Calculated results with some random noise added

* bixbyite yttrium sesquioxide, calcium–aluminum defect pair (Ca$_{\mathrm{Y}}$–Al$_{\mathrm{Y}}$): approximate HSE06 E$_{bind}$ (energy cost of separating the pair) for Al$_{\mathrm{Y}}$[0] + Ca$_{\mathrm{Y}}$[1-] -> (Al$_{\mathrm{Y}}$-Ca$_{\mathrm{Y}}$)[1-] 0.15 eV
* HfSiO$_{4}$ (hafnium(IV) silicate) (space group I4$_{1}$/amd, No. 141), vacancy–phosphorus defect pair (V$_{\mathrm{O}}$–P$_{\mathrm{Si}}$): approximate HSE06 E$_{bind}$ (energy cost of separating the pair) for P$_{\mathrm{Si}}$[1+] + V$_{\mathrm{O}}$[0] -> (P$_{\mathrm{Si}}$-V$_{\mathrm{O}}$)[1+] 1.12 eV